ML-r2SCAN predicts that O₁₂P₄RbTm (space group P2₁/c) has a hole eff. mass of 21.0 m_0.

ML-r2SCAN predicts that Ga₄N₄S₃Sc₄Ti₈W₃ (space group P4/nmm) has a plasma frequency ω_p of 2.65 eV.

ML-HSE06 predicts that Mg2ZnS3 (space group Pnma) has an optical dielectric constant of 4.20.

ML-r2SCAN gives As₄GeK (space group Pnma) a predicted band gap of 0.80 eV.

ML-r2SCAN predicts that FeMgO₆SrY (space group Pc) has a hole eff. mass of 5.6 m_0.

ML-r²SCAN+rVV10 with HSE06 band edges gives the cubic rubidium chloride (100)/tetragonal barium titanate (100) heterointerface a valence band offset ΔE_v (positive if lower in BaTiO₃) of -0.37 eV.

ML-HSE06 predicts that ScGeIr2Pt4Rh6 (space group C2/c) has a predicted band gap of 0.00 eV.

ML-r²SCAN+rVV10 gives a trigonal selenium(101̄0)/cubic cadmium sulfide (110) stack (remark: this method failed a lab check) a work per unit area to separate the interface into two free surfaces of 0.28 J/m^2.

ML-r²SCAN+rVV10 gives BiBr₆F₂Rb (space group R3) a hole eff. mass of 7.5 m_0.

ML-r2SCAN predicts that Bi₂Cs₃S₆Sc (space group C2/m) has a high-frequency dielectric constant ε_∞ (r2SCAN) of 6.60.

ML-HSE06 gives Ba4Y4HfSi4O20 (space group Cc) a predicted band gap of 6.22 eV.

ML-HSE06 + spin-orbit coupling gives Al₀.₁₂₅Ga₀.₈₇₅As₀.₅P₀.₅/ZnSSe (62.5% Se), (110) orientation, at the in-plane lattice constant of Si₀.₃₁₂₅Ge₀.₆₈₇₅ (remark: this method failed a lab check) a valence band offset ΔE_v (positive if lower in ZnS₀.₃₇₅Se₀.₆₂₅) of 0.87 eV.